Properties predicted by machine learning for possibly hypothetical materials (not calculations).

ML-r²SCAN+rVV10 run on amorphous Ge35Sb26Te39 (remark: a learned potential made the glass) finished: formation energy = 0.09 eV/atom
ML-r²SCAN+rVV10 run on non-crystalline SiCN:H (18 at.% Si, 37 at.% C, 35 at.% N and 10 at.% H, 2.864 g/cm3) (remark: a learned potential made the glass) finished: formation energy = -0.33 eV/atom
ML-r²SCAN+rVV10 run on non-crystalline InSbSe (atomic ratio In:Sb:Se = 23:14:63) (remark: a learned potential made the glass) finished: formation energy = -0.41 eV/atom
ML-DFT (r2SCAN) run on a-FeNbP (atomic ratio Fe:Nb:P = 72:11:17) (remark: a learned potential made the glass) finished: formation energy = -0.12 eV/atom
ML-r²SCAN+rVV10 run on amorphous Ge6S74Se20 (remark: a learned potential made the glass) finished: formation energy = 0.04 eV/atom
ML-r²SCAN+rVV10 run on amorphous Si48Ga47Mg5 oxide (remark: a learned potential made the glass) finished: formation energy = -2.50 eV/atom
ML-r²SCAN+rVV10 run on non-crystalline Ge–Hf–La–Ti–O (22.1 at.% Ge, 5.5 at.% Hf, 4.4 at.% La, 2 at.% Ti and 65.9 at.% O) (remark: a learned potential made the glass) finished: formation energy = -2.39 eV/atom
ML-r²SCAN+rVV10 run on non-crystalline TiSiH (atomic ratio Ti:Si:H = 43:8:49, 1.864 g/cm3) (remark: a learned potential made the glass) finished: formation energy = -0.37 eV/atom